Machine-learning estimates for known or invented materials (not first-principles results):

formula, symmetry, functional, result
AgGaSi2P4, I-42m, ML-HSE06+D3, static εr 11
triclinic C14H21VO4, P-1, ML-r²SCAN+rVV10, E_form -0.3 eV atom⁻¹